Properties predicted by machine learning for known or invented materials (not first-principles results):

Compound; Symmetry; Case; Functional; Remark; Result
LuTe; P-6m2; -; ML-r²SCAN; -; vibrational free energy (600 K) -229 meV/atom
ScNb2Pd9; I4/mmm; -; ML-r²SCAN; -; transverse sound speed 2.76 km/s
Sr2Fe2Co7Ge4; P-62m; -; ML-r²SCAN; -; Poisson ratio 0.306
ScHfZrPd; P4mm; -; ML-r²SCAN; -; cohesive energy with spin-orbit coupling 5.33 eV/atom
MgNiCl4; R-3m; -; ML-r2SCAN+U+rVV10; -; magnetisation 0.016 T
C14H18Ag2Br4N2; P2; -; ML-r²SCAN; -; strongest infrared line 2149 cm-1
Ag2BeGeS4; I-4; Sb on Ge's site; ML-HSE06; further charges may be stable; transition level below conduction band (+1/0) 1.23 eV
BaIn6P9Pd; I-4m2; -; ML-r²SCAN; -; reflectance (550 nm) 35.4 %